Estimated by a model fitted to DFT

Q: What does estimated r²SCAN+rVV10 give for P6/mmm SrAg<sub>5</sub> (0001) deposited on Pm-3m cobalt aluminide (110)?
A: The work of separation is 2.4 J/m².

Q: What does estimated r²SCAN+rVV10 give for I4/mcm cobalt distannide (110) deposited on Fd-3m silicon (100) (remark: this method failed a lab check: work of separation)?
A: The work of separation is 2.3 J/m².